Machine-learning estimates for known or invented materials (not calculations)

Na29.2Si22.9O23N24.9 glass | ML-r2SCAN+rVV10 (remark: a learned potential made the glass) | modulus of elasticity: 78 GPa
amorphous Ta51Zr29La11P9 oxide | ML-r2SCAN+rVV10 (remark: a learned potential made the glass) | modulus of elasticity: 93 GPa
Ti28.4Si8O45.2N18.4 glass | ML-r2SCAN+rVV10 (remark: a learned potential made the glass) | modulus of elasticity: 140 GPa
amorphous Ge92P8 oxynitride with 35% N | ML-r2SCAN+rVV10 (remark: a learned potential made the glass) | modulus of elasticity: 83 GPa